Estimated by a model fitted to DFT

Within ML-predicted r2SCAN+rVV10, an orthorhombic Ag2SO4(011)/cubic Cu3TaSe4(110) stack is found to have an interfacial work of separation of 0.9 J/m2. I4/mcm Fe2B(101) on P-3m1 CaMg2As2(10-11) was studied in ML-predicted r2SCAN+rVV10 (remark: this method failed a lab check: work of separation), where its interfacial work of separation equals 1.38 J/m2. Within ML-predicted r2SCAN+rVV10, a fcc Cu(100)/orthorhombic MgGeN2(120) stack (remark: this method failed a lab check: work of separation) is found to have an interfacial work of separation of 2.18 J/m2. Within ML-predicted r2SCAN+rVV10, a tetragonal WSi2(001)/tetragonal SrNb4O6(001) stack is found to have an interfacial work of separation of 1.32 J/m2.